Within ML-r²SCAN, a crystalline Nb₃YN₄/a-HfO₂ stack, interfacial oxygen 2 nm⁻² (remark: a learned potential made the glass) is found to have a work of separation with slabs frozen at the interface geometry of 3.7 J/m2.
a Ge₃Ru/a-SiO₂ stack was studied in ML-r²SCAN (remark: a learned potential made the glass), where its work of separation with slabs frozen at the interface geometry equals 0.1 J/m2.